Surrogate-model predictions

crystal, theory, remark, work of separation W_sep [J m-2]
trigonal BaMg2As2(10-11) with a tetragonal CoSn2(110) overlayer, estimated r2SCAN+rVV10, this method failed a lab check: work of separation, 0.92
P42/mnm MoO2(100) on Pm-3m SrHg(111), estimated r2SCAN+rVV10, -, 1.93
I-42d CuInSe2(110) on Fm-3m Tl2PtCl6(110), estimated r2SCAN+rVV10, -, 0.31
P6/mmm AlB2(10-11) on P63/mmc AuSn(10-10), estimated r2SCAN+rVV10, -, 1.34
tetragonal ScVO4(110) with a hexagonal VP(10-10) overlayer, estimated r2SCAN+rVV10, this method failed a lab check: work of separation, 0.97
cubic Si(100) with a cubic La(111) overlayer, estimated r2SCAN+rVV10, this method failed a lab check: work of separation, 2.98
tetragonal FePt(101) with a cubic VH2(110) overlayer, estimated r2SCAN+rVV10, -, 3.16
Sr(001) on aluminium diboride-type ScB2(10−11), estimated r2SCAN+rVV10, "this method has passed no lab check, and failed one on pairs that react", 1.62
P63/mmc Ti2InN(0001) on C2/m Nb6C5(11-1), estimated r2SCAN+rVV10, -, 4.17
hexagonal PbI2(0001) with an orthorhombic Ni2Ge(101) overlayer, estimated r2SCAN+rVV10, this method failed a lab check: work of separation, 0.45
Cmcm ZrSi2(010) on P212121 BaGeO3(001), estimated r2SCAN+rVV10, this method failed a lab check: work of separation, 1.23
hexagonal CrSi2(10-10) with a cubic Au(100) overlayer, estimated r2SCAN+rVV10, this method failed a lab check: work of separation, 2.75
tetragonal ZnF2(101) with an orthorhombic Co2Si(001) overlayer, estimated r2SCAN+rVV10, this method failed a lab check: work of separation, 0.96
TaN(10-10) [P-62m] with a cubic ScRh3(100) overlayer, estimated r2SCAN+rVV10, -, 4.5
orthorhombic Ag2SO4(011) with a cubic CuS2(110) overlayer, estimated r2SCAN+rVV10, this method failed a lab check: work of separation, 0.93
cubic RuTe2(100) with a tetragonal MgSb2O6(100) overlayer, estimated r2SCAN+rVV10, -, 0.74
Ca(001) on Mo2B(101) (CuAl2 structure), estimated r2SCAN+rVV10, "this method has passed no lab check, and failed one on pairs that react", 2.19
P63/mmc Zr(10-11) on R-3m SrZrN2(10-14), estimated r2SCAN+rVV10, this method failed a lab check: work of separation, 2
monoclinic Ni5Ge3(110) with a tetragonal In(110) overlayer, estimated r2SCAN+rVV10, -, 2.2
Mg(0001) on cubic perovskite-type KTaO3(110), estimated r2SCAN+rVV10, this method failed a lab check: a work of adhesion's change between two substrates, 0.96
cubic BaS(100) with a tetragonal TaNi2(001) overlayer, estimated r2SCAN+rVV10, this method failed a lab check: work of separation, 1.48
Rh(001) on Sr-terminated orthorhombic perovskite-type SrSnO3(010), estimated r2SCAN+rVV10, this method failed a lab check: a work of adhesion's change between two substrates, 1.23
cubic NdCd(110) with an orthorhombic Co2Si(100) overlayer, estimated r2SCAN+rVV10, -, 3.67
hexagonal CdS(0001)B with a hexagonal YSi2(11-20) overlayer, estimated r2SCAN+rVV10, this method failed a lab check: work of separation, 1.18
P6/mmm TaB2(0001) on R-3m B6As(10-11), estimated r2SCAN+rVV10, this method failed a lab check: work of separation, 4.12
Fd-3m HfMo2(111) on Fm-3m LaMg3(111), estimated r2SCAN+rVV10, -, 3.68
Nb(110) on zabuyelite-type Li2CO3(001), estimated r2SCAN+rVV10, this method failed a lab check: a work of adhesion's change between two substrates, 0.48
cubic Ni3Ge(100) with a hexagonal Os(0001) overlayer, estimated r2SCAN+rVV10, -, 5.65
cubic Mg2Ge(111) with a cubic SrHg(100) overlayer, estimated r2SCAN+rVV10, this method failed a lab check: work of separation, 1.2
tetragonal BiOCl(001) with a hexagonal LaCu2(10-11) overlayer, estimated r2SCAN+rVV10, this method failed a lab check: work of separation, 0.66
cubic Pd13Te3(111) with a cubic Co(111) overlayer, estimated r2SCAN+rVV10, -, 2.91
Pm-3m ZrRh3(100) on Fm-3m LiF(100), estimated r2SCAN+rVV10, this method failed a lab check: work of separation, 0.89